{"formula": "C₁₉H₁₁N₃", "sg": "P1̄, triclinic", "case": "temperature: 300", "xc": "ML-r2SCAN+rVV10", "mean lattice thermal conductivity with one isotope of each element at 300 K by the Boltzmann equation in r2SCAN [W/(m K)]": 2.2}
{"formula": "MnSrTe₂", "sg": "R3m, rhombohedral", "case": "300 K", "xc": "ML-r2SCAN+rVV10", "isotopically pure lattice thermal conductivity [W/(m K)]": 1.8}